These calculated values have been blurred a little, so none is exact

At the approximate r2SCAN level, vacancy-mediated Zr_Hf (V_Hf partner) carrying total charge -4 in HfO2 [P21/c] (monoclinic) shows a hopping barrier for long-range diffusion (along [0 0 1]) of 2.87 eV. According to approximate HSE06, interstitial H next to interstitial O in alpha-Al2O3 has a binding energy (Fermi level at mid-gap) of 1.15 eV. At the approximate HSE06 level, a nearest-neighbor pair of a missing zirconium atom and germanium at a zirconium site in monoclinic ZrO2 (remark: Ge_Zr–v_Zr(-4) may not be converged; v_Zr can rearrange into a lower defect) shows a binding energy associated with Ge_Zr(0) + v_Zr(-4) → Ge_Zr–v_Zr(-4) of 0.49 eV. According to approximate HSE06, the N_O-N_O complex in α-quartz GeO2 has a complex binding energy for total charge +1 of 3.16 eV.